Calculated results with some random noise added

With approximate hybrid DFT (HSE06), we obtain for a missing O atom complexed with a Hf atom occupying an In lattice site (v_{O}–Hf_{In}) in cubic In2O3 an Eb for (Hf_{In}–v_{O})^2+ from Hf_{In}^+ + v_{O}^+ (positive if bound) of -0.73 eV.
Calculations on a N atom occupying an O lattice site complexed with a Ga atom occupying an Al lattice site (N_{O}–Ga_{Al}) in α-Al2O3 (space group R-3c, #167) with approximate hybrid DFT (HSE06) (remark: some electrons of Ga_Al(-2) may be the host's own) yield an Eb for EF at the CBM (positive if bound) of -1.17 eV.
Calculations on a missing Ga atom complexed with a Te atom occupying a Sb lattice site (v_{Ga}–Te_{Sb}) in zinc-blende GaSb with approximate hybrid DFT (HSE06) yield an Eb for neutral defects (positive if bound) of 2.02 eV.
With approximate hybrid DFT (HSE06), we obtain for an O atom occupying a N lattice site complexed with a Hf atom occupying an Al lattice site (O_{N}–Hf_{Al}) in wurtzite AlN (space group P63mc, #186) an Eb for (Hf_{Al}–O_{N})^0 from Hf_{Al}^0 + O_{N}^0 (positive if bound) of 1.5 eV.